Surrogate-model predictions for real and hypothetical materials (not simulated directly):

ML-DFT-r2SCAN run on RhNiAs (space group Pnma, no. 62) finished: square root of the mean-square Fermi velocity = 4.04 ×10⁵ m/s
ML-DFT-r2SCAN run on Cu₃LiTi₂ (space group C2/c, no. 15) finished: square root of the mean-square Fermi velocity = 2.76 ×10⁵ m/s
ML-DFT-r2SCAN run on SrRu₄Ti₃ (space group R-3m, no. 166) finished: square root of the mean-square Fermi velocity = 4.51 ×10⁵ m/s
ML-DFT-r2SCAN run on Zn₃PtMg₂ (space group P4/mmm, no. 123) finished: square root of the mean-square Fermi velocity = 10.5 ×10⁵ m/s
ML-DFT-r2SCAN run on YBPt₃ (space group Pnma, no. 62) finished: square root of the mean-square Fermi velocity = 5.77 ×10⁵ m/s
ML-DFT-r2SCAN run on TmTa2Nb3 (space group C2/m) finished: square root of the mean-square Fermi velocity = 2.89 ×10⁵ m/s
ML-DFT-r2SCAN run on Pd₂CuAc (space group R-3m, no. 166) finished: square root of the mean-square Fermi velocity = 6.24 ×10⁵ m/s
ML-DFT-r2SCAN run on Ag₂Ni₃ (space group P4/mmm, no. 123) finished: square root of the mean-square Fermi velocity = 4.74 ×10⁵ m/s
ML-DFT-r2SCAN run on Sn₇Ga₃ (space group C2/m, no. 12) finished: square root of the mean-square Fermi velocity = 12.2 ×10⁵ m/s
ML-r²SCAN+rVV10 run on Ca9Ta3C48F7 (space group P21) finished: square root of the mean-square Fermi velocity = 4.86 ×10⁵ m/s
ML-DFT-r2SCAN run on Al₃MnY₃Ge₂ (space group P-62m, no. 189) finished: square root of the mean-square Fermi velocity = 2.61 ×10⁵ m/s
ML-DFT-r2SCAN run on ScY (space group Cmcm, no. 63) finished: square root of the mean-square Fermi velocity = 2.62 ×10⁵ m/s
ML-r²SCAN+rVV10 run on Ti₂Fe₂Ba (space group P2₁/m, no. 11) finished: square root of the mean-square Fermi velocity = 2.10 ×10⁵ m/s
ML-DFT-r2SCAN run on TiZrAg4 (space group P4/mmm) finished: square root of the mean-square Fermi velocity = 4.03 ×10⁵ m/s
ML-DFT-r2SCAN run on La2Pt3ZnP4 (space group P-4m2) finished: square root of the mean-square Fermi velocity = 5.53 ×10⁵ m/s
ML-DFT-r2SCAN run on GaIn₃IrCa (space group Pmma, no. 51) finished: square root of the mean-square Fermi velocity = 7.13 ×10⁵ m/s
ML-DFT-r2SCAN run on W₂VGe₆ (space group C222, no. 21) finished: square root of the mean-square Fermi velocity = 3.25 ×10⁵ m/s
ML-DFT-r2SCAN run on CuPd₄Sb₂ (space group P4/mmm, no. 123) finished: square root of the mean-square Fermi velocity = 7.76 ×10⁵ m/s
ML-DFT-r2SCAN run on La₅Pr₃InCu₉B₃Ru₂ (space group Immm, no. 71) finished: square root of the mean-square Fermi velocity = 2.67 ×10⁵ m/s
ML-DFT-r2SCAN run on GaY₂Si₃ (space group Cmcm, no. 63) finished: square root of the mean-square Fermi velocity = 6.11 ×10⁵ m/s
ML-DFT-r2SCAN run on Ca₅Fe₃Co₂As₁₀Rh₅ (space group Cm, no. 8) finished: square root of the mean-square Fermi velocity = 2.04 ×10⁵ m/s
ML-DFT-r2SCAN run on SnGaInSr (space group Pmmm, no. 47) finished: square root of the mean-square Fermi velocity = 10.2 ×10⁵ m/s
ML-DFT-r2SCAN run on CdPt₂Rh₂ (space group Immm, no. 71) finished: square root of the mean-square Fermi velocity = 3.20 ×10⁵ m/s
ML-r²SCAN+rVV10 run on AuCs₃Cl (space group P2₁/m, no. 11) finished: square root of the mean-square Fermi velocity = 3.26 ×10⁵ m/s